* InRh2Sc3 (P2_1): ML-r²SCAN bulk modulus 108 GPa
* CrInPWO7 (Cmcm): ML-r2SCAN+U bulk modulus 154 GPa
* Na4PuO4(OK)3·2H2O (P-1): ML-r²SCAN bulk modulus 34.6 GPa
* In2MgO3Te (P4_1): ML-r2SCAN+rVV10 bulk modulus 99 GPa
* Rh2RuTe6 (Pbca): ML-r2SCAN+rVV10 bulk modulus 106 GPa
* BiPtY (P6_3mc): ML-r²SCAN bulk modulus 95 GPa
* Co3Ni2Ir2 (C2/m): ML-r²SCAN bulk modulus 238 GPa
* Nb12Pb3Sb (Pmmm): ML-r²SCAN bulk modulus 167 GPa